Predictions of a model fitted to DFT for known or invented materials (not first-principles results)

At the ML-r2SCAN level, Ge1 V1 Y1 (P4/nmm) shows a shear modulus of 59 GPa.

At the ML-r2SCAN+rVV10 level, Al2 Pd3 Y1 (Imma) shows a shear modulus of 62 GPa.

According to ML-r2SCAN, HfOsGe (P-62m) has a shear modulus of 110 GPa.

According to ML-PBEsol, Bi2 In4 O9 (C2/m) has a shear modulus of 39.2 GPa.